These calculated values have been blurred a little, so none is exact

silicon, S replacing a Si atom paired with an extra, interstitial F atom by approximate HSE06 => transition level above valence band (+1/0) 1.3 eV
HfZrO4 (Pc), Al replacing a Zr atom, an ordered alloy by approximate HSE06 (remark: the host may rearrange around Al_Zr(+1)) => +1/0 ionization level above the VBM 0.66 eV
bulk hexagonal BN, Be on the B site by approximate HSE06 => 0/-1 charge-state transition energy above the VBM 0.45 eV
cubic Y2O3 (Ia-3), nearest-neighbour pair of Hf occupying one Y site and a single H interstitial by approximate HSE06 (remark: at or just beyond a band edge in HSE06) => transition level above valence band (-1/-2) 5.88 eV
cubic GaAs, nearest-neighbor pair of C on the As site and As on the Ga site by approximate HSE06 => ε(+1/0) − E_V 1.24 eV
bixbyite Sc2O3, Mg_Sc substitution paired with an O vacancy by approximate HSE06 => transition level above valence band (+1/0) 3.24 eV
alpha-quartz SiO2 (P3221), 1NN complex of a vacancy on the O sublattice with one As atom in place of a host Si atom by approximate HSE06 (remark: As_Si–v_O(+3) may not be converged; the host may rearrange around As_Si–v_O(+2); As_Si–v_O(+2) may not be converged; at or just beyond a band edge in HSE06) => +3/+2 ionization level above the VBM 0.31 eV
α-Al2O3, Ge in place of one Al atom by approximate HSE06 (remark: some electrons of Ge_Al(-3) may be the host's own) => transition level above valence band (-1/-3) 7.96 eV
ferroelectric orthorhombic HfO2, nearest-neighbor pair of an oxygen vacancy and a vacancy on the oxygen site by approximate HSE06 => ε(-2/-4) − E_V 5.67 eV
wurtzite GaN (P63mc), nearest-neighbour configuration of a single S atom replacing N and a single Ga vacancy by approximate HSE06 (remark: S_N–v_Ga can rearrange into a lower defect) => 0/-1 charge-state transition energy above the VBM 1.58 eV
zinc-blende SiGe, complex of a Ge vacancy and a H_i interstitial, an ordered alloy by approximate HSE06 (remark: v_Ge–H_i(0) can rearrange into a lower defect; v_Ge–H_i(-1) can rearrange into a lower defect) => (0/-1) level measured from the valence band maximum 0.39 eV
bixbyite In2O3, F on O's site next to N on O's site by approximate HSE06 => +3/+2 ionization level above the VBM 1.33 eV
wurtzite BeO, vacant oxygen site by approximate HSE06 => ε(+1/0) above the valence band maximum 4 eV
wurtzite AlN, substitutional S on the N sublattice next to interstitial N by approximate HSE06 (remark: the host may rearrange around S_N–N_i(+2)) => transition level above valence band (+2/+1) 0.81 eV
β-Ga2O3 (C2/m), Be_Ga-N_O complex by approximate HSE06 (remark: Be_Ga–N_O(+1) is lower with its parts further apart) => thermodynamic charge transition level (+1/-1) from the valence band 1.81 eV
2H-MoS2 (P63/mmc), hydrogen atom at an interstitial site beside a chlorine atom occupying a sulfur site by approximate HSE06 => +2/0 level relative to the VBM 1.61 eV